Rough figures, taken from calculations and perturbed at random.

If you need the three-dimensional migration energy for interstitial nitrogen (Nᵢ) diffusion in ZnTe (#216, zinc-blende, neutral, unpaired electrons: 1) (remark: The search reached its limit of time before it had tried every likely hop, so a lower path is likelier than usual), approximate r2SCAN gives about 0.74 eV.
Approximate r2SCAN | N migration by the vacancy mechanism in Y2O3 (Ia-3, bixbyite, on O's site, paired with a vacancy of O, charge +1) | three-dimensional migration energy | 1.73 eV
Method: approximate HSE06; property: migration barrier along [1 0 0]; structure: interstitial molybdenum (Moᵢ) diffusion in HfO₂ (#29, polar orthorhombic, +2 charge state) (remark: If the spin changes on the way, to 2 unpaired electrons, the barrier in r2SCAN could be as low as 2.79 eV; If the spin changes on the way, to 2 unpaired electrons, the barrier in HSE06 could be as low as 2.98 eV); value: about 3.23 eV.
As for Al migration by the vacancy mechanism in TiSi2 (Fddd, C54, on Ti's site, paired with a vacancy of Ti), the migration barrier in the (0 0 1) plane with approximate r2SCAN comes out at 3.84 eV.
In this work, the three-dimensional migration energy for diffusion of nickel-site vanadium via nickel vacancies in Ni (#225, fcc) at the approximate r2SCAN level is about 1.15 eV.
